These calculated values have been blurred a little, so none is exact.

The approximate r2SCAN+rVV10 result for the W_sep of Ta(100) deposited on Ni₃B(001) is 6.0 J/m^2.
The approximate r2SCAN+rVV10 prediction for the W_sep of P21/m HfSe3(001) on Ibam SiSe2(110) is 0.13 J/m^2.
Next is MgAl₂O₄(100) deposited on CaSe(100), where approximate r2SCAN+rVV10 puts the W_sep at about 1.50 J/m^2.
Method: approximate r2SCAN+rVV10; property: W_sep; structure: Nb₅Si₃(100) deposited on Cu₂ZnGeS₄(001) (remark: this method failed a lab check: work of separation); value: about 2.8 J/m^2.
Estimated W_sep for TiO₂(001) (anatase structure) with a Mo(110) overlayer (remark: this method failed a lab check: a work of adhesion's change between two substrates) (approximate r2SCAN+rVV10): 2.43 J/m^2.
If you need the W_sep for P43212 SiO2(001) on Fd-3m La2Sn2O7(100), approximate r2SCAN+rVV10 gives about 3.4 J/m^2.
Applied to BaZrO₃(100) deposited on Ca₂Si(100), approximate r2SCAN+rVV10 gives the W_sep as about 2.0 J/m^2.
The W_sep obtained with approximate r2SCAN+rVV10 for P63/mmc V2AlC(0001) on R-3m Bi2GeTe4(0001) (remark: this method failed a lab check: work of separation) is 2.43 J/m^2.
With the approximate r2SCAN+rVV10 functional, the W_sep for F-43m ZnTe(100) on P63mc AlN(10-10) works out to 1.48 J/m^2.
With approximate r2SCAN+rVV10, the W_sep for SrMg₂N₂(0001) deposited on WSe₂(0001) is 0.72 J/m^2.
If you need the W_sep for Ag(111) on Ta3N5(011) (pseudobrookite structure) (remark: this method failed its lab check), approximate r2SCAN+rVV10 gives 0.73 J/m^2.
Approximate r2SCAN+rVV10 W_sep for Ti₂GaN(0001) deposited on Pd₃S(111): 4.18 J/m^2.
